Rough figures, taken from calculations and perturbed at random

Calculations on substitutional Be on the Al sublattice next to a Hf atom occupying an Al site in wurtzite AlN with approximate HSE06 yield an energy released by the reaction Be_Al(0) + Hf_Al(+1) → Be_Al–Hf_Al(+1) of 0.61 eV.